## Ca10As3Po3 in P-62m
ML-r2SCAN+rVV10 results
incompressibility: 40 GPa